ML-r2SCAN+U gives Si2WO6 (space group P-1, No. 2) an E_form of -2.7 eV atom⁻¹.
ML-r²SCAN gives Ba4CuNiTi2O12 (space group F222, No. 22) a mean κ_lat at room temperature with no phonon–isotope scattering (r2SCAN phonon BTE) of 2.4 W/m·K.